Properties predicted by machine learning:

formula & space group & theory & m_h [m₀] \\
\hline
CrNd10GeP3O26 & C2/c & ML-r²SCAN & 23.3 \\
Ba4P2O & I4/mmm & ML-r²SCAN & 0.53 \\
Zn2AgBr5 & Cmcm & ML-r²SCAN+rVV10 & 1.74 \\
Mg3Te2Se4O21 & I4_1 & ML-r²SCAN & 13.8 \\
LiScBaTe2S & Cmcm & ML-r²SCAN+rVV10 & 0.49 \\
PbPdBa4Se5 & R3 & ML-r²SCAN+rVV10 & 1.97 \\
NaScAs2O7 & C2 & ML-r²SCAN & 3.8 \\
InNaCs2P2 & Ibam & ML-r²SCAN+rVV10 & 1.36 \\
Mg2Mn10Fe2RhBr32 & P21/c & ML-r²SCAN+U+rVV10 & 6.6 \\
C10H4F2 & P2_1/c & ML-r²SCAN+rVV10 & 5.0 \\
GaInZn2Sb2Te2 & P1 & ML-r²SCAN+rVV10 & 0.33 \\
V2CaSrO6 & Pmc2_1 & ML-r²SCAN+U & 4.3 \\
C15H15NO & P21 & ML-r²SCAN+rVV10 & 8.9 \\
C12H28O4P2Te4 & P-1 & ML-r²SCAN+rVV10 & 2.43 \\
LaCaHSe2S & Cmcm & ML-r²SCAN+rVV10 & 1.03 \\
RbK4H5 & R-3m & ML-r²SCAN & 2.47 \\